Estimates only: a machine-learned model predicted what each named method would give, and no value below is a calculation or measurement. Some random noise has been added.

Question: For a single Bi atom replacing O and P substituting for Zn in adjacent positions in the ZnO lattice, what is the pair binding strength (energy by which the neutral pair lies below its separate neutral constituents) in ML-estimated HSE06? Answer: about 1.59 eV.
For As substituting for Si directly beside one C atom in place of a host Ge atom in SiGe (F-43m), the neutral-pair binding energy expected from ML-estimated HSE06 is -0.1 eV.
For the relaxed work of separation (cost per unit area of detaching the film, with the impurity on the more favourable face) for a layer of Sn(100) on a substrate of VC(110) (rock salt structure) with 11.0 atoms/nm² of H sandwiched between them (remark: this method has passed no lab check, and failed one on pairs that react), the ML-estimated r2SCAN+rVV10 value is about 0.6 J/m².
Turning to a pair of adjacent defects in 3C-SiC comprising the Bi-on-C substitution and Ba substituting for Si, the ML-estimated HSE06 binding energy (separated minus paired, all defects neutral) amounts to 1.6 eV.
Note that the ML-estimated HSE06 complex binding energy (sum of the two neutral formation energies minus that of the neutral pair) for substitutional Se on the O site as a nearest neighbour of Sc on the Si sublattice in SiO2 (P3221) is 0.8 eV.
Question: For germanium with the Mo-on-Ge substitution sitting right next to an extra W atom between lattice sites, what is the binding energy (energy released when two neutral defects form a neutral pair) in ML-estimated HSE06? Answer: 2.27 eV.
We report the ML-estimated r2SCAN segregation energy per dopant atom for an interstitial Ru atom at the interface of Sc3Si5 on Si(001) (remark: an idealized interface) as -2.3 eV.
For a vacancy decorated with one As and three Se on adjacent substitutional sites in germanium (remark: all defects neutral), we find the ML-estimated HSE06 cumulative binding energy to be 8.44 eV.
The predicted interfacial dopant segregation energy for a single Hf interstitial at an interface site in the RhSi/SiGe(001) stack (remark: an idealized interface), using ML-estimated r2SCAN, is -3.1 eV.
If ML-estimated r2SCAN is used for the interface between Co(0001) and CrB-type VB(111) containing 4.3e14 H atoms per square centimetre (remark: not checked against measurements), the resulting work of separation is 4.8 J/m2.
The ML-estimated HSE06 functional places the complex binding energy (sum of the two neutral formation energies minus that of the neutral pair) for the La_Si substitutional defect next to Ru on the Si sublattice in SiGe, ordered as zinc blende (the real alloy is random) at 0.9 eV.
ML-estimated HSE06 predicts the complex binding energy (sum of the two neutral formation energies minus that of the neutral pair) for the B_Si substitutional defect as a nearest neighbour of the Nb-on-Si substitution in SiGe (F-43m) to be 1.1 eV.
Applied to the interface between Ni(111) and Hf-ended orthorhombic perovskite-type SrHfO3(010) containing 13.0 C atoms per square nanometre (remark: this method failed a lab check: a work of adhesion's change between two substrates), ML-estimated r2SCAN+rVV10 gives the relaxed work of separation as about 0.8 J/m2.
